These calculated values have been blurred a little, so none is exact

When a pair made of Sc substituting for Al and Hf substituting for Al in AlN (aluminum nitride) is calculated with approximate HSE06, the complex binding energy for (Hf_Al-Sc_Al) (q = 0) formed from Hf_Al (q = 0) + Sc_Al (q = 0) (energy cost of separating the pair) is 0.1 eV. When a pair made of Y substituting for Hf and Ti substituting for Hf in ordered Hf₀.₅Zr₀.₅O₂ in Pc, #7 (ordered alloy) is calculated with approximate HSE06 (remark: the host may rearrange around Ti_Hf–Y_Hf(+1)), the complex binding energy for (Ti_Hf-Y_Hf) (q = +1) formed from Ti_Hf (q = +1) + Y_Hf (q = 0) (energy cost of separating the pair) is 0.2 eV. When a pair made of a H interstitial and Cl substituting for C in 4H-silicon carbide is calculated with approximate HSE06, the charge-state transition level (+/2+) referenced to the VBM is 2.35 eV. When a pair made of Ca substituting for Ga and Al substituting for Ga in GaN (gallium nitride) is calculated with approximate HSE06, the complex binding energy for neutral defects (energy cost of separating the pair) is -0.14 eV. We ran approximate HSE06 on As migration by the interstitial mechanism in HfO2 in Pca21 (polar orthorhombic, charge +5) and found that its migration energy (E_m) parallel to [0 0 1] is 2.26 eV. When a pair made of a F interstitial and S at a substitutional site in Si (silicon) is calculated with approximate HSE06, the complex binding energy for (S_Si-Fᵢ) (q = +1) formed from S_Si (q = 0) + Fᵢ (q = +1) (energy cost of separating the pair) is 2.24 eV. When a pair made of S substituting for O and Fe substituting for Ga in monoclinic gallium oxide is calculated with approximate HSE06, the complex binding energy for (Fe_Ga-S_O) (q = +2) formed from Fe_Ga (q = 0) + S_O (q = +2) (energy cost of separating the pair) is -0.01 eV. When C on Si's site next to P on Si's site in zinc-blende SiGe in F-43m (an ordered alloy) is calculated with approximate HSE06 (remark: C_Si–P_Si(+1) can rearrange into a lower defect; C_Si(0) can rearrange into a lower defect; P_Si(+1) can rearrange into a lower defect), the complex binding energy for E_F at midgap (energy cost of separating the pair) is -0.56 eV. We ran approximate HSE06 on a pair made of Si substituting for Ga and C substituting for As in GaAs (gallium arsenide) and found that its complex binding energy for neutral defects (energy cost of separating the pair) is 2.13 eV. When a pair made of Mg substituting for In and C substituting for O in bixbyite indium oxide is calculated with approximate HSE06 (remark: C_O–Mg_In(+3) has rearranged away from the named sites), the complex binding energy for neutral defects (energy cost of separating the pair) is 3.3 eV. We ran approximate HSE06 on a pair made of a missing O atom and Nb substituting for Zr in monoclinic zirconia in P2₁/c, #14 and found that its complex binding energy for (Nb_Zr-v_O) (q = 0) formed from Nb_Zr (q = 0) + v_O (q = 0) (energy cost of separating the pair) is 0.58 eV. When a pair made of a H interstitial and a H interstitial in beta-silicon nitride is calculated with approximate HSE06, the complex binding energy for (Hᵢ-Hᵢ) (q = 0) formed from Hᵢ (q = -1) + Hᵢ (q = +1) (energy cost of separating the pair) is 3.07 eV. We ran approximate HSE06 on B on Si's site next to C on O's site in α-quartz SiO2 in P3221 and found that its complex binding energy for (B_Si-C_O) (q = -1) formed from B_Si (q = -1) + C_O (q = 0) (energy cost of separating the pair) is 0.51 eV. When a pair made of a missing O atom and Al substituting for Sc in bixbyite scandium oxide is calculated with approximate HSE06, the charge-state transition level (0/+) referenced to the VBM is 4.24 eV. We ran approximate HSE06 on a pair made of a missing Mg atom and F substituting for O in MgO (magnesium oxide) and found that its complex binding energy for (F_O-v_Mg) (q = +1) formed from F_O (q = +1) + v_Mg (q = 0) (energy cost of separating the pair) is 0.7 eV. When a pair made of a missing O atom and Al substituting for Si in HfSiO₄ (hafnium silicate) in I4₁/amd, #141 is calculated with approximate HSE06, the complex binding energy for (Al_Si-v_O) (q = -1) formed from Al_Si (q = -1) + v_O (q = 0) (energy cost of separating the pair) is -0.24 eV.